Predictions of a model fitted to DFT for materials that may not exist.

At the ML-r2SCAN with hybrid band edges level, amorphous Lu0.5Hf0.5O1.07N0.46 on Ga2AsP (remark: a learned potential made the glass; this method failed a lab check) shows an electron barrier of 1.17 eV.